- Pb<sub>3</sub>S<sub>4</sub> (11-26) surface in R-3m: ML-r²SCAN+rVV10 surface energy 0.33 J m-2
- Lu<sub>8</sub>O<sub>15</sub> (001) surface in P-1: ML-r²SCAN surface energy 0.95 J m-2
- Mg5NbIr6 in Immm, (010) surface: ML-r²SCAN surface energy 2.00 J m-2
- Yb<sub>2</sub>Os<sub>3</sub>Ru (112) surface in P4/mbm: ML-r²SCAN surface energy 1.84 J m-2
- RbAg<sub>2</sub>CuTe<sub>2</sub> (010) surface in C2/m: ML-r²SCAN+rVV10 surface energy 0.41 J m-2
- Ti<sub>3</sub>MnTh<sub>8</sub> (11-20) surface in P3m1: ML-r²SCAN surface energy 1.27 J m-2
- In2Cu10AgPt11 in P4mm, (001) surface: ML-r²SCAN surface energy 1.25 J m-2
- CaThF<sub>6</sub> (10-14) surface in R-3m: ML-r²SCAN surface energy 0.46 J m-2
- Cs<sub>2</sub>KScF<sub>6</sub> (100) surface in Fm-3m: ML-r²SCAN surface energy 0.34 J m-2
- dipotassium dimolybdate (310) surface in Cmce: ML-r²SCAN+rVV10 surface energy 0.37 J m-2
- BaMg<sub>2</sub>Sb<sub>2</sub> (0001) surface in P-3m1: ML-r²SCAN+rVV10 surface energy 0.66 J m-2
- Ba4Sb2S in Pnma, (102) surface: ML-r²SCAN+rVV10 surface energy 0.60 J m-2
- Ca<sub>2</sub>MnGe<sub>2</sub>O<sub>7</sub> (100) surface in P-42<sub>1</sub>m: ML-r²SCAN surface energy 1.02 J m-2
- FeCo4As3 in Im-3m, (211) surface: ML-r²SCAN surface energy 0.82 J m-2
- FrCsRbPdF6 in P21/c, (011) surface: ML-r²SCAN surface energy 0.22 J m-2
- Sr<sub>3</sub>ZnSi<sub>2</sub>O<sub>8</sub> (310) surface in C2/c: ML-r²SCAN surface energy 1.00 J m-2